Surrogate-model predictions

TaRu (111) (P4/mmm) with a La (0001) (P6<sub>3</sub>/mmc) overlayer by surrogate r²SCAN+rVV10 -> work per unit area to separate the interface into two free surfaces 3.71 J m⁻²
PrH<sub>2</sub> (111) (Fm-3m) with a LaSn<sub>3</sub> (110) (Pm-3m) overlayer by surrogate r²SCAN+rVV10 -> work per unit area to separate the interface into two free surfaces 1.32 J m⁻²
Pt<sub>2</sub>Si<sub>3</sub> (0001) (P6<sub>3</sub>/mmc) with a TbHg (111) (Pm-3m) overlayer by surrogate r²SCAN+rVV10 -> work per unit area to separate the interface into two free surfaces 2.94 J m⁻²
Sb (0001)–tetragonal zirconia-type HfO<sub>2</sub> (001) interface by surrogate r²SCAN+rVV10 (remark: this method failed a lab check: a work of adhesion's change between two substrates) -> reversible work per unit area to separate the interface into two free surfaces 0.33 J m⁻²